# Approximate values from a learned model for real and hypothetical materials (not simulated directly)

With ML-r2SCAN+rVV10, we obtain for amorphous Hf61Cu39 oxide (remark: a learned potential made the glass) a formation energy of -3.01 eV/atom.
With ML-r2SCAN+rVV10, we obtain for a-(SiO₂)₀.₅₅₉(La₂O₃)₀.₂₄₂(HfO₂)₀.₁₉₉ (remark: a learned potential made the glass) a formation energy of -3.45 eV/atom.
Calculations on a-(SiO₂)₀.₆₆₇(B₂O₃)₀.₁₁₁(ZnO)₀.₂₂₂ with ML-r2SCAN+rVV10 (remark: a learned potential made the glass) yield a formation energy of -2.65 eV/atom.
With ML-r2SCAN+rVV10, we obtain for amorphous Hf64Ge36 oxide (remark: a learned potential made the glass) a formation energy of -2.99 eV/atom.
Calculations on a-(ZrO₂)₀.₆₃₂(Bi₂O₃)₀.₃₁₆(BaO)₀.₀₅₃ with ML-r2SCAN+rVV10 (remark: a learned potential made the glass) yield a formation energy of -2.59 eV/atom.
With ML-r2SCAN+rVV10, we obtain for a-(Al₂O₃)₀.₃₅₁(TiO₂)₀.₃₅₁(ZrO₂)₀.₂₉₇ (remark: a learned potential made the glass) a formation energy of -3.35 eV/atom.
With ML-r2SCAN+rVV10, we obtain for a-Si₀.₆₇La₀.₃₃O₁.₀₉₆N₀.₄₉₃ (remark: a learned potential made the glass) a formation energy of -2.64 eV/atom.
Calculations on a-(SiO₂)₀.₇₉₅(La₂O₃)₀.₂₀₅ with ML-r2SCAN+rVV10 (remark: a learned potential made the glass) yield a formation energy of -3.28 eV/atom.
With ML-r2SCAN+rVV10, we obtain for a-(SiO₂)₀.₆₁₁(TiO₂)₀.₂₂₁(MgO)₀.₁₁₆(Y₂O₃)₀.₀₅₃ (remark: a learned potential made the glass) a formation energy of -3.13 eV/atom.
Calculations on amorphous Hf72B28 oxide with ML-r2SCAN+rVV10 (remark: a learned potential made the glass) yield a formation energy of -3.43 eV/atom.
With ML-r2SCAN+rVV10, we obtain for amorphous Ti75Ta16Y9 oxide (remark: a learned potential made the glass) a formation energy of -3.32 eV/atom.
With ML-r2SCAN+rVV10, we obtain for a-Ge₂₃As₁₃Se₆₄ (at.%) (remark: a learned potential made the glass) a formation energy of -0.14 eV/atom.
With ML-r2SCAN+rVV10, we obtain for a-Hf₀.₅₇Lu₀.₄₃O₀.₂₅₅N₁.₀₂ (remark: a learned potential made the glass) a formation energy of -2.14 eV/atom.
With ML-r2SCAN+rVV10, we obtain for a-(Nb₂O₅)₀.₈₈₇(TeO₂)₀.₁₁₃ (remark: a learned potential made the glass) a formation energy of -2.75 eV/atom.
Calculations on a-(Al₂O₃)₀.₈₅₂(ZrO₂)₀.₁₄₈ with ML-r2SCAN+rVV10 (remark: a learned potential made the glass) yield a formation energy of -3.26 eV/atom.
Calculations on a-(TiO₂)₀.₈₁(La₂O₃)₀.₁₂₅(Nb₂O₅)₀.₀₆₅ with ML-r2SCAN+rVV10 (remark: a learned potential made the glass) yield a formation energy of -3.40 eV/atom.
Calculations on amorphous Sn70Al21Ga9 oxide with ML-r2SCAN+rVV10 (remark: a learned potential made the glass) yield a formation energy of -2.02 eV/atom.
With ML-r2SCAN+rVV10, we obtain for a-Ge₄₀Si₁₆Se₄₄ (at.%) (remark: a learned potential made the glass) a formation energy of -0.12 eV/atom.
Calculations on amorphous B89C11 with ML-DFT-r2SCAN (remark: a learned potential made the glass) yield a formation energy of 0.08 eV/atom.
Calculations on 70.4SiO2-14.2B2O3-9.3Al2O3-6.2ZrO2 glass (mol%) with ML-r2SCAN+rVV10 (remark: a learned potential made the glass) yield a formation energy of -2.92 eV/atom.
With ML-DFT-r2SCAN, we obtain for amorphous Co65B25Nb10 (remark: a learned potential made the glass) a formation energy of -0.04 eV/atom.
With ML-DFT-r2SCAN, we obtain for Fe₆₂Co₂₂Nb₉B₇ metallic glass (at.%) (remark: a learned potential made the glass) a formation energy of 0.08 eV/atom.
With ML-r2SCAN+rVV10, we obtain for amorphous Ge40Te51Se9 (remark: a learned potential made the glass) a formation energy of 0.03 eV/atom.
Calculations on a-(TiO₂)₀.₆₉(BaO)₀.₂₆(ZrO₂)₀.₀₅ with ML-r2SCAN+rVV10 (remark: a learned potential made the glass) yield a formation energy of -3.40 eV/atom.